Estimates, from a fitted model

For each compound: ML-estimated band gap [eV]; ML-estimated melting point [K]
Ce₃ZrNi₃P₂O₁₆ 2.85 1700
Mn₀.₂₅V₄Ga₀.₇₅Se₈ 0.18 1400
BaFe2O3 1.21 1700
Cs3KMnCl6 5.20 840
Co0.85Ni0.15TiO3 2.22 1800
CsGa₃Pd₈O₂₁ 1.64 1400
PdSe₃ 0.85 820
Zn₂NF (zinc nitride fluoride) 3.28 1500
Cd₂InAgS₄ 1.87 1300
Li₄Ir₀.₂Rh₀.₈O₅ 0.68 1100
NaBeBi 0.51 960
Ca₂FePO₆ 2.31 1700
Er₂(MoN₄)₃ 1.76 1300
Na₂SrSiS₄ 4.33 1400
Fe₀.₉Cu₀.₁Sb₂O₄ 1.93 1100
Sc₃InS₆ (Cmc2₁, #36) 2.04 1600
Zn0.37Hg0.63Se 0.61 1200
Bi0.28Dy0.72VO4 2.86 1700
K₀.₅Rb₀.₅SnI₃ 1.71 610
CuCl₂O₆ 3.32 440
Sr₁.₉₅Ba₀.₀₅ZnS₃ 3.32 1600
Ag₃PS₂O₂ 2.36 950
GeO₆Sb₂ 3.15 1300
Cs₂KScCl₆ 5.57 1100